Estimates, from a fitted model

Columns: ML-estimated band gap [electron volts]; ML-estimated shear modulus [gigapascals]; ML-estimated atomic volume [Å³]
Sc3Si5N9O, 4.0, 112, 10.97
Cd0.13In0.87Sb0.8Se0.2, 0.37, 20.1, 32.9
GaAs0.02P0.98, 2.2, 55, 20.4
Cu2As8Te3Br2, 1.0, 15.0, 26.3
In1.11Sb0.89Se0.15, 0.24, 21.0, 33.1
Co(BrGeO)2 (space group C2/m), 2.3, 14.8, 20.9
Cu3TePbS7, 1.1, 20.4, 21.1
RbP2Te6, 1.1, 6.3, 35.0
KFe4(BO3)3, 2.9, 41.2, 11.06
SnOsSe (space group P2_1/c), 0.58, 78, 19.62
KSc3Cl10, 5.1, 11.0, 26.6
CsPrZn0.05Cd0.95Se3, 2.5, 13.7, 32.4
RbBeP3O9, 8.0, 28.7, 14.18
(PH4)2CuCl2Br2, 2.8, 7.1, 14.92
Sr6La2Sn6O21, 4.3, 79, 13.84
MnPSe0.93S2.07, 2.7, 18.5, 21.7